Q: What does ML-r2SCAN give for SrMgAlPN4 (I-4)?
A: The B0 is 150 GPa.

Q: What does ML-r2SCAN give for ZrPa2SnH2 (R3m, no. 160)?
A: The B0 is 105 GPa.

Task: estimate the ML-r2SCAN result for La3CuGa3 (C2/m).
Answer: B0 54 GPa

Task: estimate the ML-r2SCAN+rVV10 result for ScCuSb2 (P4/nmm, no. 129).
Answer: B0 82 GPa

Task: estimate the ML-r2SCAN result for Ti10Mg7 (P-31m, no. 162).
Answer: B0 70 GPa

Q: What does ML-r2SCAN give for Sm2InSnO6 (P2_1/c, no. 14)?
A: The B0 is 158 GPa.

Q: What does ML-r2SCAN+rVV10 give for InSn2As (P4_2/mnm, no. 136)?
A: The B0 is 45.9 GPa.

Q: What does ML-r2SCAN give for MgTi4Tl10 (P1, no. 1)?
A: The B0 is 54 GPa.